Machine-learned estimates follow: all values approximate what the named method would give, and none is a calculation or measurement. Some random noise has been added.

Going by ML-predicted HSE06, the binding energy of the complex (neutral pair from neutral constituents, positive means attraction) for a lithium-on-germanium substitution complexed with a cadmium-on-germanium substitution in zinc-blende Si0.5Ge0.5 (an ordered alloy) should be 2.0 eV.
What does ML-predicted HSE06 give for the association energy (positive = bound) for neutral defects of O_Si-Mg_Ge in zinc-blende GeSi (ordered alloy structure)? about 3.43 eV.
Q: What is the ML-predicted HSE06 pairing energy (neutral defects, energy released on pairing) for the Te-Ag pair (Te_{Si}–Ag_{i}) in silicon? A: 0.1 eV.
Going by ML-predicted r²SCAN, the bulk-to-interface segregation energy for the indium-on-Si substitution located at the Si(110)/LaSn3 boundary (remark: an idealized interface) should be about -1.74 eV.
